# Predictions of a model fitted to DFT for materials that may not exist

With ML-r2SCAN, we obtain for Ca12Mg6Ga (space group Im-3) a plasma frequency of 2.43 eV.
With ML-r2SCAN, we obtain for CaZnSbH (space group P3m1) an εs of 19.5.
With ML-r2SCAN+rVV10, we obtain for a neutral vacant selenium site (Va_Se) in K2As4Se7 (space group C2/c) (Se-rich) a defect formation energy of 0.93 eV.
With ML-r2SCAN+rVV10, we obtain for the (170) surface of LaCd2S2 (space group Cmcm) a work function Φ of 3.40 eV.
Calculations on the (-1 1 2) surface plane of CsCuInP6O18 (space group P-1) with ML-r2SCAN+U yield a VBM depth below vacuum of 7.63 eV.
With ML-r2SCAN+U, we obtain for Mn3Ga(PO4)4 (space group Pm) an effective hole mass of 2.73 mₑ.
Calculations on Se dissolved in Pd at 900 K with ML-r2SCAN yield a Gibbs energy of GB segregation of -0.68 eV.
With ML-r2SCAN+U, we obtain for the (310) surface of K3MnF7 (space group P4/mbm) (from the bulk band edges) a VBM depth below vacuum of 7.43 eV.
With ML-r2SCAN+rVV10 with HSE06 band edges, we obtain for Nb(110) bonded to rutile-structured GeO2(110) a barrier height ΦBn of 0.49 eV.
Calculations on the Rh(111)/single-layer TiS3 contact with ML-r2SCAN+rVV10 with HSE06 band edges (remark: this method failed a lab check) yield a barrier height ΦBn of 0.21 eV.
Calculations on Rb6Hf2Mg5Sn3Se18 (space group P-1) (at 300 K) with ML-r2SCAN+rVV10 yield a lattice thermal conductivity κ_pure of isotopically pure material of 0.51 W/(m·K).
Calculations on HfZr2GeO8 (space group P2_12_12) (at 300 K) with ML-r2SCAN yield a lattice thermal conductivity κ_pure of isotopically pure material of 4.3 W/(m·K).
Calculations on ZnGaN2 (space group R-3m) with ML-r2SCAN, quasi-harmonic to first order yield an αV/3 at 300 K (r2SCAN) of 12.5 ×10⁻⁶ K⁻¹.
With ML-r2SCAN, we obtain for KEuMo2O8 (space group P-1) (remark: without LO-TO splitting) an ω_max(Γ) of 945 1/cm.
Calculations on PbUSiO6·H2O (space group P2_1/c) with ML-r2SCAN yield an εs of 14.1.
Calculations on BaZr0.75Ti0.25O3/SrSnO3 on KTaO3(001) with an ML model of a dielectric-dependent hybrid + SOC (remark: this method failed a lab check) yield a conduction band offset ΔEc (positive if lower in BaZr0.75Ti0.25O3) of -0.37 eV.